Estimates, from a fitted model

For each compound: ML-estimated forbidden gap [electron volts]; ML-estimated static dielectric constant; ML-estimated enthalpy of formation from the elements [eV/atom]
EuBe2As2 | 1.0 14.2 -0.79
Sr(OH)Br·4H2O | 5.6 7.1 -1.4
HfMnS3 | 1.7 19.7 -1.5
Gd5Cu6S7N4 | 1.4 19.2 -1.2
AgBi2S3I | 1.1 52 -0.34
P4/nmm YBiSeSO | 0.60 63 -1.8
Ca0.95Ba0.05O | 6.6 13.1 -3.3
Mg0.92Ga2S2.4O1.6 | 3.9 8.3 -1.7
BaPrCuTe3 | 1.3 15.2 -1.4
SnO0.93F0.07 | 1.6 16.6 -1.5
Ca2YTaO6 | 4.7 24.7 -3.5
BaBi2.96Rh0.04KO6 | 2.4 23.1 -1.7
CaCoTeO | 1.5 13.4 -1.6
CuSb(PSe3)2 | 1.4 16.6 -0.19
P2/c Ag2H10Si5S2N4 | 3.7 6.0 -0.37
Cu0.8Cd0.2SO3 | 3.1 6.4 -1.2
Cs6ZnI8 | 4.9 5.7 -1.6
Mg3P3Ga | 1.7 14.2 -0.68
orthorhombic Cu2GeS2Se (Imm2) | 1.4 13.0 -0.36
SrZnGeS4 | 3.4 9.3 -1.2
NaY(TeO3)2 | 3.9 10.8 -2.0
Ag2SiS3 | 2.8 9.0 -0.49
Cu0.68Li0.3InS0.2Te1.8 | 1.0 12.8 -0.46
Fe(InS2)3 | 1.4 14.7 -0.69
Ca6In3Bi6As2O28 | 3.1 21.5 -2.0
Rb0.5K0.5SmSe2 | 2.8 11.3 -2.0
ZnInSbTe | 1.0 13.4 -0.34
orthorhombic Ba3Y2(PS4)4 (Pbcn) | 3.4 10.1 -1.4
Ge3As3Ir | 0.8 23.5 -0.34
Al2Mn2O7 | 2.2 12.0 -2.5
Cs2I0.97Ag0.03GdCl6 | 3.4 6.7 -2.1
monoclinic Ag5AlSe4 (P21/m) | 1.3 13.0 -0.36